- amorphous Zr71La29 oxide: ML-r2SCAN (remark: a learned potential made the glass) static dielectric constant 24.4
- Ga5VTe5 [C2/m]: ML-r²SCAN+rVV10 shear modulus 26.7 GPa
- Au$_{3}$Zn/N-terminated diamond(111): ML-r2SCAN interface energy 4.27 J/m²
- Bi21 Ge7 Ta40 [No. 162], Vac$_{\mathrm{Ta}}^{0}$, Ta-rich limit: ML-r2SCAN defect formation energy -0.05 eV
- Ba4 Fe1 O8 W1 [No. 65]: ML-r²SCAN+U mean electron mass 1.30 electron masses
- K14Ag7SnIr7Cl46 [C2/c]: ML-r²SCAN+rVV10, without spin-orbit coupling, averaged at 300 K, over all directions mean hole mass 6.2 mₑ
- glassy Zr–As (75 at.% Zr and 25 at.% As): ML-r²SCAN+rVV10 (remark: a learned potential made the glass) formation energy -0.66 eV/atom
- amorphous SiO$_{2}$/HfO$_{2}$ stack with an oxide layer whose cations are 50% strontium and 50% tantalum: ML-r2SCAN (remark: a learned potential made the glass; this method failed a lab check; the HfO2 is largely crystalline) threshold shift -0.639 V